Neural-network predictions (not calculations).

formula, space group, case, theory, remark, E(-/0) - E_VBM [eV]
CdInOP, "R3m, No. 160", missing P atom, ML-DD-RSH-CAM, further charges may be stable, 1.05
Ba3P6O6N8, P-3, Zn on N's site, ML-HSE06, further charges may be stable, 3.30